Estimates from a network trained on simulations for materials that may not exist (not simulated directly)

| Formula | Symmetry | Functional | −Re(ε)/Im(ε) at a wavelength of 633 nm |
|---|---|---|---|
| Nb3Ta2Ge3 | P63/mcm | ML-r2SCAN | 0.01 |